Compound	Space group	Case	Functional	Remark	Transition level above valence band (0/-1) [eV]
MgZrN2	R-3m	Co-for-Zr substitution	ML-HSE06 hybrid DFT	further charges may be stable	0.39
NbS3	P2_1/c	N-for-S substitution	ML-HSE06 hybrid DFT	further charges may be stable	0.93
Ta2RuPtSn2	I-42d	Al-for-Sn substitution	ML-HSE06 hybrid DFT	further charges may be stable	0.02
Rb2Ag4S3	C2/m	Cl-for-S substitution	ML-r²SCAN with HSE06 band edges	further charges may be stable	0.89
ordered Mg0.125Cd0.875Te	F-43m	Pd-for-Cd substitution	ML-r²SCAN+rVV10 with HSE06 band edges	further charges may be stable	0.98
Mn2Cu10Si5HgS18	P1	antisite Cu on the Hg sublattice	ML-r²SCAN with HSE06 band edges	further charges may be stable	0.44
NaCuS	Pnma	F on S's site	ML-HSE06 hybrid DFT	further charges may be stable	1.60
HfS2	P-3m1	Nb-for-Hf substitution	ML-r²SCAN+rVV10 with HSE06 band edges	further charges may be stable	1.47
Cs2Ca4SiAs2	P2_1/c	Ca monovacancy	ML-r²SCAN+rVV10 with HSE06 band edges	further charges may be stable	0.46
Rb2YPuTe4	P2/m	antisite Pu on the Rb sublattice	ML-DD-RSH-CAM	further charges may be stable	2.20
scheelite-type CaSeO4	-	N-for-O substitution	ML-HSE06 hybrid DFT	further charges may be stable	2.96
PdSe2O5	C2/c	O self-interstitial	ML-HSE06 hybrid DFT	further charges may be stable	1.27
TiGeO4	Cmmm	Al-for-Ti substitution	ML-DD-RSH-CAM	further charges may be stable	1.13
Ga2O3	Ia-3	O monovacancy	ML-r²SCAN with HSE06 band edges	further charges may be stable	4.46
Li2Mg2(SO4)3	Pbcn	N-for-O substitution	ML-HSE06 hybrid DFT	further charges may be stable	3.01
CsAsSe2	Pbca	P-for-Se substitution	ML-HSE06 hybrid DFT	further charges may be stable	0.88